# Values estimated by a neural network

Q: What does ML-r2SCAN on a learned potential's paths give for Rb vacancy diffusion in ZrRb (I41/amd) (path: the easiest)?
A: The migration barrier is 0.21 eV.

Task: estimate the ML-HSE06+SOC result for CdS0.4375Se0.3125Te0.25/In0.625Ga0.375As on GaSb(001) (remark: this method failed a lab check).
Answer: hole barrier from the first layer into the second -0.70 eV

Task: estimate the ML-r2SCAN+rVV10 result for Cmc21 MoP2(111) on I41md NbAs(001) (remark: this method failed a lab check).
Answer: work of separation 4.08 J/m²

Task: estimate the ML-r²SCAN result for the (10-14) facet of Si3Te4 (R-3m).
Answer: work function 4.66 eV

Q: What does ML-r²SCAN give for amorphous Ti0.45Bi0.32Ga0.16Ta0.07O1.795 (remark: a learned potential made the glass)?
A: The static dielectric constant is 26.0.

Q: What does an ML model of a dielectric-dependent hybrid+SOC give for CaSnO3/SrZrxTi1−xO3 (x = 0.75), pseudomorphic on NdScO3(001) (remark: this method failed a lab check)?
A: The electron barrier from the first layer into the second is 0.52 eV.

Task: estimate the ML-r²SCAN result for AlIn3Si2S2 (I-42d).
Answer: mean lattice thermal conductivity with one isotope of each element at 300 K by the Boltzmann equation in r2SCAN 8.0 W/(m K)

Q: What does ML-r2SCAN and r2SCAN+rVV10 give for YSeF (Pnma)?
A: The static dielectric constant is 12.5.

Task: estimate the ML-r²SCAN result for Mg3Ge7 (C2/m).
Answer: formation energy 0.06 eV per atom

Task: estimate the ML-r²SCAN result for Th2Zr9Sc4 (R3m).
Answer: predicted band gap 0.00 eV

Q: What does ML-r2SCAN+rVV10 give for a neutral Hf vacancy in HfO2 (P-3m1) (μ_Hf at the Hf-rich limit)?
A: The formation energy is 15.70 eV.

Q: What does ML-r²SCAN give for Ba4Sr2Ca6As6O3 (P63/mmc)?
A: The static dielectric constant is 22.7.

Task: estimate the ML-r²SCAN result for NbCa on amorphous Al2O3 (remark: a learned potential made the glass).
Answer: unrelaxed work of separation 2.62 J/m²

Q: What does ML-HSE06 give for Sc5Ag5PtSe13 (P2/m)?
A: The predicted band gap is 0.00 eV.

Q: What does ML-HSE06 give for SiO(SO4) (Pm)?
A: The electronic permittivity is 2.46.

Q: What does ML-r²SCAN give for amorphous Y90Te5Sr5 oxide (remark: a learned potential made the glass)?
A: The static dielectric constant is 18.1.

Q: What does an ML model of the study of a defect (r2SCAN, against HSE06's band edges) give for interstitial H in CaGe2O5 (P-1) (remark: further charges may be stable)?
A: The defect's formation energy in mid-gap, under the growth that favours it is 0.29 eV.

Q: What does ML-HSE06 give for a Ge-on-N antisite defect in Ba2GaGeN (P21/m) (remark: further charges may be stable)?
A: The transition level above valence band (+1/0) is 0.18 eV.

Task: estimate the ML model of the study of a defect (r2SCAN, against HSE06's band edges) result for Si incorporated on the Ga sublattice in Ag2Ga2TeO3 (C2) (remark: further charges may be stable).
Answer: defect's formation energy in mid-gap, under the growth that favours it 0.95 eV

Task: estimate the ML model of a dielectric-dependent hybrid+SOC result for NaSbO3/CaZrxTi1−xO3 (x = 0.25), pseudomorphic on SrTiO3(001) (remark: this method failed a lab check).
Answer: hole barrier from the first layer into the second -0.78 eV

Q: What does ML-r2SCAN+rVV10 give for V(110)/NiSi2(111) (fluorite type) (remark: this method failed a lab check)?
A: The work of separation is 4.03 J/m².

Q: What does ML-r²SCAN give for Pd7Ga2 (P42/mnm)?
A: The plasma frequency is 3.90 eV.

Q: What does ML-r2SCAN+rVV10 give for 1L ZrS2 on a VSe2 electrode?
A: The unrelaxed work of separation is 0.26 J/m².

Task: estimate the ML-HSE06 result for amorphous Al0.46Y0.41Si0.13O1.565 (remark: a learned potential made the glass).
Answer: predicted gap with tail states 5.36 eV

Task: estimate the ML-r2SCAN+U result for LiCr2F6 (Pc) (temperature: 300 K).
Answer: isotopically pure lattice thermal conductivity 2.58 W/(m K)

Task: estimate the ML-r2SCAN+rVV10 with HSE06 band edges result for 1L PtS2 on a MoSi2(110) electrode (remark: this method failed a lab check).
Answer: electron barrier 1.01 eV

Task: estimate the ML-r2SCAN with HSE06's shift result for amorphous Si0.6B0.3Mg0.07Al0.03O1.765 (remark: a learned potential made the glass; this method failed a lab check).
Answer: predicted Tauc gap 7.55 eV

Q: What does ML-r2SCAN and r2SCAN+rVV10 give for CaAl4Zn3Te4Se6 (C2)?
A: The electronic permittivity is 5.96.

Task: estimate the ML-r2SCAN with hybrid band edges result for the InP/a-B0.8Zr0.2O0.97N0.42 interface (remark: a learned potential made the glass; this method failed a lab check).
Answer: electron barrier 3.41 eV

Task: estimate the ML-r2SCAN+rVV10 result for amorphous Hf64Zr14Al11Lu11 oxide (remark: a learned potential made the glass).
Answer: formation energy -3.69 eV/atom

Task: estimate the ML-r²SCAN result for Ag3V on a-Al2O3 (remark: a learned potential made the glass; this method failed a lab check).
Answer: effective work function 4.08 eV

Q: What does ML-r²SCAN give for LaY2Ti9H9O18 (P-1)?
A: The hole mass is 13.5 m_e.